Machine-learning estimates, not calculations

| Compound | Functional | Remark | Work of separation [J/m²] |
|---|---|---|---|
| interface between Tl(0001) and Mo-terminated Mo₃Si(110) | surrogate r2SCAN+rVV10 | this method has passed no lab check, and failed one on pairs that react | 2.2 |
| hexagonal LaZn₅(0001)/cubic LaCd(111) stack | surrogate r2SCAN+rVV10 | - | 2.7 |
| orthorhombic Ru₅Si₃(010)/orthorhombic Ag₃Sn(100) stack | surrogate r2SCAN+rVV10 | - | 2.5 |
| rhombohedral CuAlO₂(01-12)/orthorhombic CsCuO(110) stack | surrogate r2SCAN+rVV10 | - | 0.5 |
| interface between Pd(111) and WB(112) | surrogate r2SCAN+rVV10 | this method has passed no lab check, and failed one on pairs that react | 4.1 |
| Pnma TlAgTe(001) on P-3m1 SrMg2Bi2(10-11) | surrogate r2SCAN+rVV10 | - | 0.7 |
| I4/mcm CuAl2(211) on P63/mmc Tc(0001) | surrogate r2SCAN+rVV10 | - | 4.1 |
| P63/mmc Mg(0001) on I4/mcm Cr5B3(101) | surrogate r2SCAN+rVV10 | - | 2.9 |
| I-42d CuBSe2(110) on F-43m AlSb(110) | surrogate r2SCAN+rVV10 | - | 0.4 |
| cubic SrO(100)/rhombohedral Cs₂O(0001) stack | surrogate r2SCAN+rVV10 | - | 0.2 |
| fcc Rh(111)/tetragonal Ba₂ZnN₂(001) stack | surrogate r2SCAN+rVV10 | this method failed a lab check: work of separation | 1.4 |
| L12 VIr₃(111)/trigonal GaPO₄(0001) stack | surrogate r2SCAN+rVV10 | this method failed a lab check: work of separation | 2.2 |